compound & space group & method & daylight through a 10 nm film [%] \\
\hline
rhombohedral Ag2 Pd1 Sc4 Sn1 & R-3m & ML-r2SCAN & 39.1 \\